Predictions of a model fitted to DFT for real and hypothetical materials (not calculations).

When trigonal CsGeBiCl6 (space group P-31c, no. 163) is calculated with ML-r2SCAN+rVV10, the mh is 20.3 m_e.

When triclinic AuNbF10 (space group P-1, no. 2) is calculated with ML-r2SCAN+rVV10, the mh is 15.2 m_e.

When triclinic ordered Na3Al0.5In0.5V2O8 (space group P1, no. 1) is calculated with ML-r2SCAN meta-GGA, the mh is 11.9 m_e.

When orthorhombic Pt4H4LiN3O2 (space group Pca2_1, no. 29) is calculated with ML-r2SCAN+rVV10, the mh is 0.78 m_e.

When GdIn3O6 (space group C2/c) is calculated with ML-r2SCAN meta-GGA, the mh is 3.9 m_e.

When C12H18N4 (space group P21/c) is calculated with ML-r2SCAN+rVV10, the mh is 5.8 m_e.

We ran ML-r2SCAN+U on monoclinic Ca2NiIrO6 (space group C2/m, no. 12) and found that its mh is 3.01 m_e.

We ran ML-r2SCAN+rVV10 on monoclinic Ba3Al2Se6 (space group C2/m, no. 12) and found that its mh is 1.01 m_e.

When tetragonal ordered Mg0.5Zn0.5BeS2 (space group I-4, no. 82) is calculated with ML-r2SCAN+rVV10, the mh is 0.95 m_e.

When triclinic ZnNiSb2O5 (space group P-1, no. 2) is calculated with ML-r2SCAN+U, the mh is 3.3 m_e.

When N14H11CsO4 (space group I-4) is calculated with ML-r2SCAN+rVV10, the mh is 17.9 m_e.

When trigonal Ta3SeI7 (space group P3m1, no. 156) is calculated with ML-r2SCAN+rVV10, the mh is 5.4 m_e.

When orthorhombic SiAs4Se8 (space group P2_12_12_1, no. 19) is calculated with ML-r2SCAN+rVV10, the mh is 1.67 m_e.

We ran ML-r2SCAN+rVV10 on monoclinic C14H11NO (space group P2_1, no. 4) and found that its mh is 7.5 m_e.

When rhombohedral LuB3O6 (space group R3c, no. 161) is calculated with ML-r2SCAN meta-GGA, the mh is 3.15 m_e.

When triclinic Yb2MnCrCd2Cl18 (space group P-1, no. 2) is calculated with ML-r2SCAN+rVV10, the mh is 6.6 m_e.

When triclinic Ba7Pd(AlO3)6 (space group P1, no. 1) is calculated with ML-r2SCAN meta-GGA, the mh is 16.7 m_e.

We ran ML-r2SCAN+rVV10 on monoclinic Sb5As4P6Cl5O20 (space group Cm, no. 8) and found that its mh is 3.5 m_e.

When monoclinic KLiAsF8 (space group C2/m, no. 12) is calculated with ML-r2SCAN meta-GGA, the mh is 14.7 m_e.

We ran ML-r2SCAN+rVV10 on triclinic C11H15Ir3O7 (space group P-1, no. 2) and found that its mh is 8.0 m_e.

We ran ML-r2SCAN+rVV10 on orthorhombic NaPbBr2Cl (space group Cmcm, no. 63) and found that its mh is 1.77 m_e.

We ran ML-r2SCAN meta-GGA on monoclinic Ca3(SeO3)2N2 (space group C2, no. 5) and found that its mh is 4.6 m_e.

We ran ML-r2SCAN+rVV10, averaged at 300 K on triclinic C13H19BO3 (space group P-1, no. 2) and found that its average hole effective mass is 9.4 m_e.

When rhombohedral Rb7AgAs4O4F20 (space group R3, no. 146) is calculated with ML-r2SCAN meta-GGA, the mh is 37 m_e.